compound  space group  case  method  remark  result
Y2PtO4  Cmce  -  ML-r2SCAN  -  estimated gap slope with log volume -0.97 eV
Mg6Cd2GaBr17  R-3m, rhombohedral  -  ML-r2SCAN with spin–orbit coupling  -  conduction spin splitting 0.0 meV
Hg11Tl  P6/mmm, hexagonal  -  ML-r2SCAN  -  elastic constant (C13) 33 GPa
Hf2Ta3Mn4B3O2  P4/mbm, tetragonal  -  ML-r2SCAN  -  least unscreened plasma energy over polarisations 1.48 eV
BaSi2S3  Pm, monoclinic  -  ML-r2SCAN and PBEsol+U  -  size of hydrostatic d 3.12 pC/N
Rb2IrBr4F2  I4/mmm  -  ML-r2SCAN+U+rVV10  -  elastic constant (C66) 6.7 GPa
HgMg2O3  R-3m, rhombohedral  Hg antisite on the Mg site  ML-HSE06  further charges may be stable  transition level below conduction band (+1/0) 2.53 eV
Sc7Zn  I4/mmm, tetragonal  -  ML-r2SCAN  -  cohesive energy 3.70 eV/atom
CaLi2SiF8  P2/m, monoclinic  -  ML-r2SCAN shifted to the HSE06 gap  -  refractive index at 589 nm 1.39
La2NiGeN  P2_1/m, monoclinic  -  ML-r2SCAN  -  highest plasma frequency 3.19 eV
LaAgSeS  R-3m, rhombohedral  -  ML-r2SCAN  -  r2SCAN gap without the coupling 2.02 eV
SrLaAl4  F-43m, cubic  -  ML-r2SCAN  -  interband ε2 (1.25 eV) 32.7